{"formula": "amorphous Sn12Se88 (at.%)", "xc": "ML-r2SCAN+rVV10", "remark": "a learned potential made the glass", "E_form [eV/atom]": -0.03}